Surrogate-model predictions

Task: estimate the ML-HSE06 result for interstitial K beside Si substituting for As in zinc-blende GaAs.
Answer: reaction energy gain for Si_As(-1) + K_i(+1) → Si_As–K_i(0) 0.39 eV

Q: What does surrogate HSE06 give for a Nb atom occupying a Hf site paired with Nb substituting for Hf in monoclinic HfO2?
A: The complex binding energy, Nb_Hf(0) + Nb_Hf(0) → Nb_Hf–Nb_Hf(0) is 0.13 eV.